1. Sr4GeTe5 (I4/mmm): ML-DFT-HSE06 predicted band gap 1.57 eV
2. Nb$_{8}$Co$_{2}$Ga(001) surface (P4): ML-DFT-r2SCAN E$_{surf}$ 2.33 J m-2
3. Sr0.5Ca0.5SnO3/BaZr0.5Sn0.5O3 on LaScO3(001): an ML model of a dielectric-dependent hybrid + spin-orbit coupling (remark: this method failed a lab check) conduction band lineup (second layer measured from the first layer) 2.45 eV
4. CaWS$_{4}$(101) surface (I4$_{1}$/a), from the bulk band edges: ML-DFT-HSE06 IP 6.21 eV
5. Li$_{2}$AgAsSe$_{4}$ (I-4): ML-r2SCAN+rVV10 hole effective mass m$_{p}$* 1.06 mₑ
6. YAu$_{3}$Al$_{9}$ (R32): ML-DFT-r2SCAN ω$_{p}$ 3.63 eV
7. Sm$_{2}$TcAl$_{3}$ (P6$_{3}$/mmc): ML-DFT-r2SCAN (remark: 4f levels left out) predicted band gap 0.00 eV
8. cubic silver(110)/cubic zinc rhodium oxide (111) contact: ML-r2SCAN+rVV10 with HSE06 band edges (remark: this method failed a lab check) n-type barrier height 1.56 eV